an ML model of a learned potential predicts that a-Ge4As14Sb11S71 has a mass density ρm of 2.98 g/cm³. ML-r²SCAN+rVV10 predicts that rhombohedral LiRhO2(10-14) covered by hexagonal NdGa2(0001) (remark: this method failed a lab check) has a work of separation (WoS) of 3.09 J/m2. ML-DFT-r2SCAN predicts that a Hf3Al electrode on a-Al2O3, with 7 O/nm² at the interface (remark: a learned potential made the glass; this method failed a lab check) has an eWF of 3.53 eV. ML-DFT-r2SCAN predicts that KBiS2 (potassium bismuth sulfide) (No. 12) has an optical dielectric constant of 6.96.